Q: What does ML-r2SCAN with hybrid band edges give for amorphous Al0.8La0.2O0.91N0.39 on GaN (remark: a learned potential made the glass; this method failed a lab check)?
A: The conduction band offset (barrier for electrons) is 1.81 eV.

Q: What does ML-HSE06 with spin–orbit coupling give for ZnO/In0.375Ga0.625N on GaN(10−10) (remark: this method failed a lab check)?
A: The VBO (ZnO − In0.375Ga0.625N) is -0.27 eV.

Q: What does an ML model of a dielectric-dependent hybrid with spin–orbit coupling give for β-AlGaO3/β-Al0.75In0.5Ga0.75O3 on β-Al0.5In0.25Ga1.25O3(001) (remark: this method failed a lab check)?
A: The VBO (β-AlGaO3 − β-Al0.75In0.5Ga0.75O3) is -0.21 eV.

Q: What does ML-r2SCAN+rVV10 give for Cu2SiS3(010) deposited on RuSb2(010) (remark: this method failed a lab check)?
A: The work of interfacial separation is 0.64 J/m2.

Q: What does ML-r2SCAN+rVV10 give for the Ca(111)/C49-structured TiSi2(010) interface (remark: this method failed a lab check)?
A: The work of separation (WoS) is 2.06 J/m2.

Q: What does ML-r2SCAN+rVV10 with HSE06 band edges give for Rh(111) on TeO2(101) (paratellurite structure)?
A: The Schottky barrier Φn is 1.91 eV.

Q: What does ML-r2SCAN+rVV10 with HSE06 band edges give for magnesium on the palladium site in monoclinic PdSe2O5 (No. 15) (remark: further charges may be stable)?
A: The ε(0/+1) − Ev is 0.31 eV.

Task: estimate the ML-r2SCAN+rVV10 and PBEsol result for tetragonal MnCs4S4 (No. 137).
Answer: static dielectric constant κ 9.6

Task: estimate the ML-r2SCAN with HSE06's shift result for amorphous germanium-antimony-selenium (22 at.% Ge, 49 at.% Sb and 29 at.% Se) (remark: a learned potential made the glass; this method failed a lab check).
Answer: predicted optical band gap Eg from the Tauc plot 0.32 eV

Task: estimate the ML-HSE06 result for Ra2PbReO6 (P21/c).
Answer: predicted band gap 1.79 eV

Task: estimate the ML-r2SCAN result for tetragonal VSiO4 (No. 141).
Answer: shear modulus μ 110 GPa

Q: What does ML-r2SCAN+rVV10 give for amorphous In-Hf-Si-O (cation ratio In:Hf:Si = 67:24:9) (remark: a learned potential made the glass)?
A: The mass density is 7.13 g cm⁻³.

Q: What does ML-HSE06 give for a (10-12)-oriented surface of hexagonal BiYN6O18 (No. 187) (from the bulk band edges)?
A: The ionisation energy is 9.07 eV.

Q: What does ML-PBEsol give for BaY2In3 (P4/mmm)?
A: The formation enthalpy is -0.52 eV atom⁻¹.

Task: estimate the ML-r2SCAN+rVV10 result for Rh2P(111) deposited on Cu2SiS3(010) (remark: this method failed a lab check).
Answer: work of interfacial separation 1.54 J/m2

Task: estimate the ML-r2SCAN+rVV10 result for triclinic C18H14Cl2PdO2 (No. 2).
Answer: effective mass of electrons 8.6 m_0

Task: estimate the ML-r2SCAN+rVV10 result for triclinic PbGa6La2CaO14 (No. 2).
Answer: shear modulus μ 40.1 GPa

Q: What does an ML model of the study of adsorption in HSE06 (starting from r2SCAN+rVV10's structures) give for the (20-21) surface of Ba2Ge3Si (P-3m1)?
A: The adsorption energy E_ads of O at the HSE06 level is -1.12 eV.

Q: What does ML-HSE06 give for S on N's site in Zn(N3)2 (P21/c) (remark: further charges may be stable)?
A: The ε(-1/0) − Ev is 2.83 eV.

Task: estimate the ML-r2SCAN+rVV10 with HSE06 band edges result for Fm-3m CsF(100) on F-43m NbFeSb(110).
Answer: VBO (CsF − NbFeSb) -5.19 eV

Task: estimate the ML-r2SCAN+U result for orthorhombic NiAgCs2O4 (No. 38).
Answer: effective mass of electrons 7.0 m_0

Task: estimate the ML-r2SCAN+rVV10 result for a (010)-oriented surface of orthorhombic La2BaTe4 (No. 63).
Answer: ionisation energy 4.87 eV

Task: estimate the ML-r2SCAN+rVV10 with HSE06 band edges result for monoclinic Ga2O3(100)/CdCl2(0001).
Answer: VBO (Ga2O3 − CdCl2) 0.81 eV

Task: estimate the ML-r2SCAN result for the (100) surface of CaSb2O4 (P21/m).
Answer: ionisation energy 5.41 eV